Estimates for ideal, clean interfaces

* α-Ta (110)/cubic CoSi (110): ML-predicted r²SCAN+rVV10 interfacial work of separation 4.2 J m-2
* I4/mmm In(110) on Pnna GeAsSe(001): ML-predicted r²SCAN+rVV10 (remark: this method failed a lab check: work of separation) interfacial work of separation 0.4 J m-2
* P42/mnm CrO2(100) on Im-3m Ta(100): ML-predicted r²SCAN+rVV10 interfacial work of separation 4 J m-2
* CsCl-type TiRe (110)/orthorhombic Fe3Al2Si4 (010): ML-predicted r²SCAN+rVV10 interfacial work of separation 4.2 J m-2
* I4/mmm ZrH2(112) on R-3m Bi(01-12): ML-predicted r²SCAN+rVV10 interfacial work of separation 1.6 J m-2
* orthorhombic MoGe2 (001)/tetragonal Hf3Ge2 (100): ML-predicted r²SCAN+rVV10 interfacial work of separation 3.4 J m-2
* monoclinic Ir4Si5 (001)/γ-Ca2GeO4 (101): ML-predicted r²SCAN+rVV10 (remark: this method failed a lab check: work of separation) interfacial work of separation 1.5 J m-2
* A15 W (100)/hexagonal AuSn (10-11): ML-predicted r²SCAN+rVV10 interfacial work of separation 3.2 J m-2
* cubic MgAl2O4 (111)/tetragonal LuPO4 (110): ML-predicted r²SCAN+rVV10 interfacial work of separation 1.7 J m-2
* orthorhombic YAlO3 (100)/cubic CdF2 (110): ML-predicted r²SCAN+rVV10 interfacial work of separation 1.7 J m-2
* cubic LiZn (100)/emplectite BiCuS2 (001): ML-predicted r²SCAN+rVV10 (remark: this method failed a lab check: work of separation) interfacial work of separation 1.6 J m-2
* F-43m BeS(110) on I41/a CaZnF4(101): ML-predicted r²SCAN+rVV10 interfacial work of separation 1.5 J m-2
* tetragonal FePt (001)/cubic PdCu3 (100): ML-predicted r²SCAN+rVV10 interfacial work of separation 3.6 J m-2
* orthorhombic PdSi (101)/trigonal La2O2Se (0001): ML-predicted r²SCAN+rVV10 (remark: this method failed a lab check: work of separation) interfacial work of separation 1.1 J m-2
* cubic LiZn (111)/hexagonal Pt2B (0001): ML-predicted r²SCAN+rVV10 interfacial work of separation 2.7 J m-2
* cubic Sc3InN (100)/tetragonal FeF2 (001): ML-predicted r²SCAN+rVV10 (remark: this method failed a lab check: work of separation) interfacial work of separation 2.6 J m-2
* tetragonal CoPt (001)/CsCl-type ErMg (100): ML-predicted r²SCAN+rVV10 interfacial work of separation 4.4 J m-2
* body-centered cubic Mo (110)/monoclinic SrBi2O4 (100): ML-predicted r²SCAN+rVV10 (remark: this method failed a lab check: work of separation) interfacial work of separation 1.2 J m-2
* P63mc ZnO(11-20) on Pa-3 FeS2(100): ML-predicted r²SCAN+rVV10 interfacial work of separation 1.9 J m-2
* tetragonal BiOI (001)/cubic MgSe2 (100): ML-predicted r²SCAN+rVV10 interfacial work of separation 0.2 J m-2
* Fm-3m ThGe(100) on Pm-3m BaSnO3(110): ML-predicted r²SCAN+rVV10 (remark: this method failed a lab check: work of separation) interfacial work of separation 2.2 J m-2
* hexagonal PdTe (10-10)/cubic LaP (100): ML-predicted r²SCAN+rVV10 (remark: this method failed a lab check: work of separation) interfacial work of separation 0.9 J m-2
* hexagonal Cd (10-11)/cubic ZnTe (110): ML-predicted r²SCAN+rVV10 (remark: this method failed a lab check: work of separation) interfacial work of separation 0.7 J m-2
* cubic SrO (100)/tetragonal Ba2CaWO6 (001): ML-predicted r²SCAN+rVV10 interfacial work of separation 0.9 J m-2